Values estimated by a neural network (not simulated directly)

formula & space group & theory & remark & highest zone-center phonon [cm-1] \\
\hline
RaSrTi2O6 & P4mm & ML-r2SCANh & without LO-TO splitting & 751 \\
NaLuTi2O6 & Pmn21 & ML-r2SCAN meta-GGA & without LO-TO splitting & 821 \\
ZrScF6 & R-3m & ML-r2SCAN+U & without LO-TO splitting & 609 \\
Dy4Te3S4 & C2/m & ML-r2SCAN+rVV10 & without LO-TO splitting & 326 \\
Zn2CaSe4 & P2/c & ML-r2SCAN meta-GGA & without LO-TO splitting & 274 \\
NaPbRhF6 & P42nm & ML-r2SCAN meta-GGA & without LO-TO splitting & 531 \\
CdInPSe & Pca21 & ML-r2SCANh & without LO-TO splitting & 309 \\
TaV3O8 & Cm & ML-r2SCAN+U & without LO-TO splitting & 897 \\
AgBi2S3Br & P21/m & ML-r2SCAN meta-GGA & without LO-TO splitting & 283 \\
LuF3 & R3c & ML-r2SCAN meta-GGA & without LO-TO splitting & 515 \\
BaCaMgAsP & R-3c & ML-HSEsol & without LO-TO splitting & 318 \\
SrLi11HfPPt & P222 & ML-r2SCAN meta-GGA & without LO-TO splitting & 473 \\
PbLa6O4(PO4)4 & P-1 & ML-r2SCAN meta-GGA & without LO-TO splitting & 1083 \\
MgIrAs & F-43m & ML-r2SCAN meta-GGA & without LO-TO splitting & 258 \\
KLaMgTeO6 & R3 & ML-r2SCAN meta-GGA & without LO-TO splitting & 738 \\
NaTb2LuTe3Se2 & Pna21 & ML-r2SCANh & without LO-TO splitting & 204 \\
NiScGaO4 & Imma & ML-r2SCAN+U & without LO-TO splitting & 697 \\
BeGa2SiAs4 & I-4 & ML-HSEsol & without LO-TO splitting & 519 \\
Ba2CuTeO6 & I4/mmm & ML-r2SCAN meta-GGA & without LO-TO splitting & 705 \\
K2PdGe2O6 & C2221 & ML-r2SCAN meta-GGA & without LO-TO splitting & 857 \\
PbTiSe3 & Amm2 & ML-r2SCANh & without LO-TO splitting & 294 \\
Ba3CaPb2O6 & P-3m1 & ML-r2SCAN meta-GGA & without LO-TO splitting & 592 \\
ZrBi2B6Sb2S17 & P-1 & ML-r2SCAN meta-GGA & without LO-TO splitting & 902 \\
Zn2VO4F & Pmn21 & ML-r2SCAN+rVV10 & without LO-TO splitting & 918 \\